Estimates for ideal, clean interfaces

Calculations on the Mg (10-11) (P6₃/mmc)/YGe₃ (001) (Cmcm) interface with estimated r2SCAN+rVV10 yield an ideal work of separation (W_sep) of 1.57 J/m².
With estimated r2SCAN+rVV10, we obtain for the AgMg (110)/NbO (110) (niobium monoxide type) interface (remark: this method has passed no lab check, and failed one on pairs that react) a separation work of 2.15 J/m².
Calculations on the Ho (10-10) (P6₃/mmc)/TiAl₃ (001) (I4/mmm) interface with estimated r2SCAN+rVV10 yield an ideal work of separation (W_sep) of 2.95 J/m².
With estimated r2SCAN+rVV10, we obtain for the AlInP₂ (112) (P-4m2) [zincblende (110)]/YSF (10-10) (P6₃/mmc) interface an ideal work of separation (W_sep) of 0.82 J/m².
With estimated r2SCAN+rVV10, we obtain for the CdSiAs₂ (101) (I-42d)/KTaO₃ (110) (Pm-3m) interface an ideal work of separation (W_sep) of 0.74 J/m².
Calculations on the ZrGe₂ (021) (Cmcm)/InGaAs₂ (100) (P-4m2) [zincblende (110)] interface with estimated r2SCAN+rVV10 (remark: this method failed a lab check: work of separation) yield an ideal work of separation (W_sep) of 0.99 J/m².
Calculations on the Mo₃Ga (111) (Pm-3n)/InN (0001)B (P6₃mc) interface with estimated r2SCAN+rVV10 (remark: this method failed a lab check: work of separation) yield an ideal work of separation (W_sep) of 4.24 J/m².
Calculations on the Ta₃B₂ (110) (P4/mbm)/BaAg₂ (112) (Imma) interface with estimated r2SCAN+rVV10 yield an ideal work of separation (W_sep) of 2.27 J/m².
Calculations on R-3c Fe2O3(01-12) on R-3m B6O(01-12) with estimated r2SCAN+rVV10 yield an ideal work of separation (W_sep) of 2.83 J/m².
Calculations on I4/m Ti5Se4(100) on R-3m Bi(01-12) with estimated r2SCAN+rVV10 yield an ideal work of separation (W_sep) of 0.74 J/m².
Calculations on Immm Li2PdO2(001) on P63mc ZnS(10-10) with estimated r2SCAN+rVV10 yield an ideal work of separation (W_sep) of 0.54 J/m².
With estimated r2SCAN+rVV10, we obtain for the HfN (100) (Fm-3m)/PtO₂ (110) (Pnnm) interface (remark: this method failed a lab check: work of separation) an ideal work of separation (W_sep) of 5.01 J/m².
Calculations on the MgO (100) (Fm-3m)/GeS (100) (Pnma) interface with estimated r2SCAN+rVV10 yield an ideal work of separation (W_sep) of 0.39 J/m².
Calculations on P63/mmc Ru2B3(10-12) on Pnma GaO2H(100) with estimated r2SCAN+rVV10 (remark: this method failed a lab check: work of separation) yield an ideal work of separation (W_sep) of 1.13 J/m².
With estimated r2SCAN+rVV10, we obtain for the CuAl₂ (110) (I4/mcm)/TiSi₂ (001) (Fddd) interface an ideal work of separation (W_sep) of 3.02 J/m².
With estimated r2SCAN+rVV10, we obtain for the Ba (110)/AlF₃ (01−12) (rhombohedral trifluoride type) interface (remark: this method failed a lab check: a work of adhesion's change between two substrates) a separation work of 0.92 J/m².
Calculations on the ScSb (100) (Fm-3m)/MoP (10-10) (P-6m2) interface with estimated r2SCAN+rVV10 yield an ideal work of separation (W_sep) of 1.2 J/m².
Calculations on the ZrNi₃ (10-10) (P6₃/mmc)/Bi₂GeO₅ (110) (Cmc2₁) interface with estimated r2SCAN+rVV10 (remark: this method failed a lab check: work of separation) yield an ideal work of separation (W_sep) of 2.89 J/m².
Calculations on the K (100) (Im-3m)/BaTiF₆ (10-10) (R-3m) interface with estimated r2SCAN+rVV10 (remark: this method failed a lab check: work of separation) yield an ideal work of separation (W_sep) of 0.81 J/m².
Calculations on Pnma Pt3Ge2(100) on P4/mmm MnIr(110) with estimated r2SCAN+rVV10 yield an ideal work of separation (W_sep) of 4.07 J/m².
With estimated r2SCAN+rVV10, we obtain for the LaRu₂ (110) (Fd-3m)/Gd₃NbO₇ (100) (Cmcm) interface (remark: this method failed a lab check: work of separation) an ideal work of separation (W_sep) of 2.33 J/m².
Calculations on R-3 Pd20Te7(01-12) on Pnma Pt3Ge2(001) with estimated r2SCAN+rVV10 yield an ideal work of separation (W_sep) of 2.24 J/m².
Calculations on the TaNi₂ (001) (I4/mmm)/Zr₂Ni (110) (I4/mcm) interface with estimated r2SCAN+rVV10 yield an ideal work of separation (W_sep) of 4.35 J/m².
With estimated r2SCAN+rVV10, we obtain for the PdSi (101) (Pnma)/LaSn₃ (100) (Pm-3m) interface an ideal work of separation (W_sep) of 1.98 J/m².